Surrogate-model predictions

At the ML-predicted r²SCAN+rVV10 level, Pm-3n Mo3Ga(111) on P63/mmc Zr2InN(0001) shows a work of separation of 3.93 J/m².
According to ML-predicted r²SCAN+rVV10, the I4/mmm HfH₂ (112)/P6₃/mmc MnTe (101̄2) interface (remark: this method failed a lab check: work of separation) has a work of separation of 1.3 J/m².
At the ML-predicted r²SCAN+rVV10 level, C2/m NbTe2(20-1) on Fm-3m Pt(111) shows a work of separation of 1.64 J/m².
At the ML-predicted r²SCAN+rVV10 level, P6422 TaSi2(10-11) on I4/mmm WSi2(110) shows a work of separation of 3.49 J/m².